Machine-learning estimates, not calculations

tetragonal MoSi2 (001)/olivine-type BeAl2O4 (010) / ML-r2SCAN+rVV10 (remark: this method failed a lab check: work of separation) / work of interfacial separation: 1.63 J m⁻²
Sr(001) on TaN(10−11) (ε-TaN structure) / ML-r2SCAN+rVV10 (remark: this method has passed no lab check, and failed one on pairs that react) / work of separation (WoS): 1.93 J m⁻²
P-6m2 WC(10-11) on F-43m GaAs(110) / ML-r2SCAN+rVV10 (remark: this method failed a lab check: work of separation) / work of interfacial separation: 2.26 J m⁻²
MoSi2-type TaNi2 (110)/hexagonal Hf3Al3C5 (0001) / ML-r2SCAN+rVV10 / work of interfacial separation: 3.73 J m⁻²
hexagonal LaZn5 (0001)/cubic GaP (110) / ML-r2SCAN+rVV10 (remark: this method failed a lab check: work of separation) / work of interfacial separation: 1.56 J m⁻²
tetragonal CdZnTe2 (100) [zincblende (110)]/pyrochlore La2Zr2O7 (110) / ML-r2SCAN+rVV10 / work of interfacial separation: 0.42 J m⁻²
tetragonal V3B2 (100)/InSe (0001) (P63/mmc) / ML-r2SCAN+rVV10 (remark: this method failed a lab check: work of separation) / work of interfacial separation: 1.86 J m⁻²
hexagonal Ta4AlC3 (0001)/hexagonal Hf5Si3 (10-10) / ML-r2SCAN+rVV10 / work of interfacial separation: 4.62 J m⁻²
SiO2 (101) (I-42d)/trigonal GaAsO4 (0001) / ML-r2SCAN+rVV10 / work of interfacial separation: 2.87 J m⁻²
P63/mmc Pt2B(10-10) on P-6m2 WN(0001) / ML-r2SCAN+rVV10 / work of interfacial separation: 5.39 J m⁻²
cubic La (100)/hexagonal ZrNi3 (10-10) / ML-r2SCAN+rVV10 / work of interfacial separation: 3.3 J m⁻²
CsCl-type HoHg (100)/antiperovskite K3OI (100) / ML-r2SCAN+rVV10 (remark: this method failed a lab check: work of separation) / work of interfacial separation: 1.72 J m⁻²
R-3m Bi2GeTe4(0001) on I41/a CaWO4(001) / ML-r2SCAN+rVV10 / work of interfacial separation: 0.26 J m⁻²
Li2CO3 (001) (zabuyelite type)/CuAu (101) interface / ML-r2SCAN+rVV10 (remark: this method failed a lab check: a work of adhesion's change between two substrates) / work of separation (WoS): 0.49 J m⁻²
hexagonal YB2 (10-11)/fcc Pt (111) / ML-r2SCAN+rVV10 / work of interfacial separation: 4.2 J m⁻²
cubic LaB6 (111)/fcc Ni (111) / ML-r2SCAN+rVV10 / work of interfacial separation: 3.05 J m⁻²
Fd-3m HfMo2(111) on Fm-3m HoS(100) / ML-r2SCAN+rVV10 / work of interfacial separation: 2.5 J m⁻²
orthorhombic V3B4 (001)/cubic Ni3Ge (111) / ML-r2SCAN+rVV10 / work of interfacial separation: 4.33 J m⁻²
AlB2-type YSi2 (10-10)/TiSi2 (010) (Cmcm) / ML-r2SCAN+rVV10 / work of interfacial separation: 2.59 J m⁻²
I4/mmm SrGa4(112) on F-43m CuI(110) / ML-r2SCAN+rVV10 (remark: this method failed a lab check: work of separation) / work of interfacial separation: 0.77 J m⁻²
Im-3m Mo(111) on Fm-3m Li3Sb(111) / ML-r2SCAN+rVV10 (remark: this method failed a lab check: work of separation) / work of interfacial separation: 1.98 J m⁻²
cubic Fe (110)/orthorhombic Sr2Nb2O7 (010) / ML-r2SCAN+rVV10 (remark: this method failed a lab check: work of separation) / work of interfacial separation: 1.06 J m⁻²
tetragonal HfSiS (001)/hexagonal NbSi2 (10-11) / ML-r2SCAN+rVV10 / work of interfacial separation: 1.15 J m⁻²
rock-salt HoAs (100)/rhombohedral MoS2 (0001) / ML-r2SCAN+rVV10 (remark: this method failed a lab check: work of separation) / work of interfacial separation: 0.6 J m⁻²
MAX-phase Ti2GaN (0001)/paraelectric BaAl2O4 (10-10) / ML-r2SCAN+rVV10 (remark: this method failed a lab check: work of separation) / work of interfacial separation: 2.27 J m⁻²
tetragonal Ta3B2 (100)/SiO2 (110) (I-42d) / ML-r2SCAN+rVV10 (remark: this method failed a lab check: work of separation) / work of interfacial separation: 2.3 J m⁻²
LaPO4 (010) (monazite type)/Li (110) interface / ML-r2SCAN+rVV10 (remark: this method failed a lab check: a work of adhesion's change between two substrates) / work of separation (WoS): 0.81 J m⁻²
β-Mo2N (101)/cubic SrSe (100) / ML-r2SCAN+rVV10 (remark: this method failed a lab check: work of separation) / work of interfacial separation: 1.61 J m⁻²
orthorhombic CaTi2O4 (001)/bcc Ta (110) / ML-r2SCAN+rVV10 / work of interfacial separation: 2.6 J m⁻²
P4/nmm LaOF(100) on I4/mmm Ba2SnO4(001) / ML-r2SCAN+rVV10 / work of interfacial separation: 0.63 J m⁻²
orthorhombic Bi2O2S (021)/trigonal Te (10-10) / ML-r2SCAN+rVV10 / work of interfacial separation: 0.3 J m⁻²
hexagonal AlB2 (0001)/TiO2 (101) (I41/amd) / ML-r2SCAN+rVV10 (remark: this method failed a lab check: work of separation) / work of interfacial separation: 1.06 J m⁻²